Estimates for ideal, clean interfaces

With ML-estimated r²SCAN+rVV10, we obtain for rhombohedral Y2C(10-14)/cubic Au(100) a work of separation of 3.14 J/m².
With ML-estimated r²SCAN+rVV10, we obtain for P63/mmc Cd(0001) on P63/mmc Ti2AlC(0001) a work of separation of 3.17 J/m².
Calculations on P63/mmc La(0001) on R-3m RbHoSe2(0001) with ML-estimated r²SCAN+rVV10 (remark: this method failed a lab check: work of separation) yield a work of separation of 0.66 J/m².
With ML-estimated r²SCAN+rVV10, we obtain for P6/mmm TaB2(10-12) on P-3m1 Ge2Sb2Te5(0001) (remark: this method failed a lab check: work of separation) a work of separation of 1.64 J/m².
Calculations on Pnnm CrB4(101) on Fm-3m Al(100) with ML-estimated r²SCAN+rVV10 yield a work of separation of 2.6 J/m².
Calculations on cubic Pt(111)/orthorhombic FeSe2(010) with ML-estimated r²SCAN+rVV10 (remark: this method failed a lab check: work of separation) yield a work of separation of 2.02 J/m².
With ML-estimated r²SCAN+rVV10, we obtain for P21/c MoO2(10-1) on Pmc21 AlGaN2(100) [wurtzite (11-20)] (remark: this method failed a lab check: work of separation) a work of separation of 1.75 J/m².
Calculations on tetragonal LuVO4(110)/rhombohedral RbLuS2(10-11) with ML-estimated r²SCAN+rVV10 yield a work of separation of 0.4 J/m².